Values estimated by a neural network for real and hypothetical materials (not simulated directly)

| formula | space group | method | result |
|---|---|---|---|
| Y2ZnO4 (yttrium zinc oxide) | C2/m, no. 12 | ML-r2SCAN with spin–orbit coupling | VB spin splitting 0.0 meV |
| CsLiTlBr3 (cesium lithium thallium bromide) | P2_1/m, no. 11 | ML-r2SCAN+rVV10 | predicted slope of the minimum direct gap vs. ln(V/V0) 0.7 eV |
| ZnMnCl6 (zinc manganese chloride) | P-1, no. 2 | ML-r2SCAN+U | E(lowest non-FM order) − E(FM) 0 meV per magnetic atom |
| CaB2H8 | I4/mmm, no. 139 | ML-r2SCAN meta-GGA | hole eff. mass (ab plane) 1.5 m_e |